Surrogate-model predictions

## K2Te (110) covered by V3B2 (100)
ML-predicted r2SCAN+rVV10 results
remark: this method failed a lab check: work of separation
work of separation: 1 J m-2

## Pm-3m CoGa(111) on I4/mmm Pr2O2Te(101)
ML-predicted r2SCAN+rVV10 results
remark: this method failed a lab check: work of separation
work of separation: 1.7 J m-2

## hexagonal ZnS (10-10) covered by Ag2BaS2 (0001)
ML-predicted r2SCAN+rVV10 results
work of separation: 0.6 J m-2

## ZrSiS (001) covered by Mg (10-11)
ML-predicted r2SCAN+rVV10 results
work of separation: 1 J m-2

## Hf2Si (101) covered by TiAlN2 (001) [rock salt (100)]
ML-predicted r2SCAN+rVV10 results
work of separation: 2.2 J m-2

## P-3m1 La2O3(0001) on Fm-3m SrTe(100)
ML-predicted r2SCAN+rVV10 results
work of separation: 0.8 J m-2

## Na2S (110) covered by trigonal Si3N4 (10-10)
ML-predicted r2SCAN+rVV10 results
work of separation: 1.7 J m-2

## cubic CdS (100) covered by LaRh2 (100)
ML-predicted r2SCAN+rVV10 results
remark: this method failed a lab check: work of separation
work of separation: 2 J m-2

## Rh2S3 (100) covered by AuSn (10-11)
ML-predicted r2SCAN+rVV10 results
remark: this method failed a lab check: work of separation
work of separation: 1.4 J m-2

## CuPd(110) on Sn-ended Zr2SnC(0001) (211 MAX structure)
ML-predicted r2SCAN+rVV10 results
remark: this method has passed no lab check, and failed one on pairs that react
work of separation: 3.2 J m-2

## tetragonal ZrO2 (100) covered by CuAlS2 (110)
ML-predicted r2SCAN+rVV10 results
work of separation: 1.7 J m-2

## Ag2BaS2 (0001) covered by CoGa3 (111)
ML-predicted r2SCAN+rVV10 results
remark: this method failed a lab check: work of separation
work of separation: 1.3 J m-2

## Si2N2O (100) covered by HoTl (100)
ML-predicted r2SCAN+rVV10 results
remark: this method failed a lab check: work of separation
work of separation: 3.8 J m-2

## Gd2BiO2 (103) covered by Zr3AlN (001)
ML-predicted r2SCAN+rVV10 results
work of separation: 2.3 J m-2

## InSiTe3 (0001) covered by CaSO4 (100)
ML-predicted r2SCAN+rVV10 results
work of separation: 0.2 J m-2

## NaI (110) covered by RhTe (10-10)
ML-predicted r2SCAN+rVV10 results
remark: this method failed a lab check: work of separation
work of separation: 0.2 J m-2